All results below come from a machine-learned surrogate that estimates what the named method would give; none is a calculation or measurement. Some random noise has been added.

The short answer is that the ML-estimated r2SCAN+rVV10 work of separation for Cd(0001) on baddeleyite-type ZrO2(111) with Al at 0.50 monolayer coverage where the two meet (remark: this method failed a lab check: a work of adhesion's change between two substrates) is 1.3 J/m².
According to ML-estimated r2SCAN+rVV10, the relaxed work of separation (impurity left on the energetically preferred surface) for the Ir(001)-on-bixbyite-type Y2O3(110) interface carrying 3.8e14 Cr atoms per square centimetre (remark: this method failed a lab check: a work of adhesion's change between two substrates) equals 1.9 J/m2.
With ML-estimated r2SCAN, the impurity-modified work of separation for the Pt(001)/α-cristobalite-type SiO2(111) boundary decorated with 1.9e14 S atoms per square centimetre (remark: not checked against measurements) is 0.04 J/m².
Q: What is the ML-estimated r2SCAN work of adhesion (energy per area to part the interface into relaxed surfaces, leaving the impurity where the energy is lower) for the Co(0001)/Y2SiO5(-111) (X2 oxyorthosilicate structure) interface with 10.6 atoms/nm² of H (remark: not checked against measurements)? A: about 0.82 J/m².
Turning to Rh(111) on calcite-type CaCO3(10-14) with 1.1e15 C atoms per square centimetre where the two meet (remark: not checked against measurements), the ML-estimated r2SCAN relaxed separation energy per unit area amounts to about 0.03 J/m².
Evaluating the relaxed separation work for rock salt-type MgO(110) covered first with F at a dose of 1.3e15 cm^-2 and then with Pt(111) (remark: not checked against measurements) with ML-estimated r2SCAN gives 1.50 J/m².
The short answer is that the ML-estimated r2SCAN+rVV10 relaxed work of separation (cost per unit area of detaching the film, with the impurity on the more favourable face) for NiGe(111) (MnP structure) coated with Os(0001), with Ti at an areal density of 13.1 nm^-2 at the boundary (remark: this method has passed no lab check, and failed one on pairs that react) is about 4.32 J/m2.
In this work, the relaxed work of separation (cost per unit area of detaching the film, with the impurity on the more favourable face) for an overlayer of Pd(111) on WC-ended ζ-Fe2N-type W2C(110) with 1.0e15 atoms/cm² of C at the buried interface (remark: not checked against measurements) at the ML-estimated r2SCAN level is 2.1 J/m2.
Using ML-estimated r2SCAN+rVV10, we find that the relaxed work of adhesion for W(110) deposited over 2.0 atoms/nm² of O on Nb2O5(110) (B-type pentoxide structure) (remark: this method failed a lab check: a work of adhesion's change between two substrates) is about 1.6 J/m2.
The value we adopt for the ML-estimated r2SCAN work of separation after relaxation of Pb(001) on anti-rutile-type Ti2N(111) with 1 ML of B where the two meet (remark: not checked against measurements) is 1.2 J/m2.
With the ML-estimated r2SCAN+rVV10 functional, the film-substrate work of separation (including relaxation, with the impurity remaining on the surface where it is more stable) for the interface between Bi(0001) and MgB-ended MgB2(10-14) (aluminium diboride structure) containing 7.8 atoms of N per square nanometre (remark: this method has passed no lab check, and failed one on pairs that react) works out to 0.79 J/m².
This section concerns Li(110) on B-ended TiB2(0001) (aluminium diboride structure) with 1.1e15 atoms/cm² of O where the two meet (remark: this method has passed no lab check, and failed one on pairs that react), whose relaxed adhesion energy (work per area to split the interface, minimized over which surface keeps the impurity) in ML-estimated r2SCAN+rVV10 is 0.6 J/m².
ML-estimated r2SCAN predicts the work of separation after relaxation for an overlayer of Cr(110) on VC(001) (rock salt structure) with N impurities at 1.3e15 cm⁻² at the buried interface (remark: not checked against measurements) to be 0.7 J/m².
